Estimated by a model fitted to DFT

surrogate HSE06 predicts that the nearest-neighbour configuration of Re occupying one Al site and the S_O substitutional defect in α-Al2O3 (remark: shallow levels aren't counted) has a +2/+1 ionization level above the VBM of 3.02 eV.